Properties predicted by machine learning (not first-principles results)

Within ML-DFT (r2SCAN), KBC4O8 [Cmcm] is found to have an equivalent Debye temperature for the first phonon frequency moment of 1265 K. orthorhombic RuNb₈O₉ [Pmmm, orthorhombic] was studied in ML-DFT (r2SCAN), where its equivalent Debye temperature for the first phonon frequency moment equals 635 K. Within ML-DFT (r2SCAN), Sr4HfO6 [R-3c] is found to have an equivalent Debye temperature for the first phonon frequency moment of 497 K. Within ML-r2SCAN+rVV10, LaY3S6 [P21/m] is found to have an equivalent Debye temperature for the first phonon frequency moment of 368 K. BaSr2(CO3)2F2 [Cmcm] was studied in ML-DFT (r2SCAN), where its equivalent Debye temperature for the first phonon frequency moment equals 861 K. Within ML-DFT (r2SCAN), La4Au4O11(OH) [P1] is found to have an equivalent Debye temperature for the first phonon frequency moment of 725 K. Within ML-r2SCAN+rVV10, monoclinic TlSF [C2/m, monoclinic] is found to have an equivalent Debye temperature for the first phonon frequency moment of 308 K. Within ML-DFT (r2SCAN), tetragonal Pu₅AsS₄ [I4/m, tetragonal] is found to have an equivalent Debye temperature for the first phonon frequency moment of 275 K.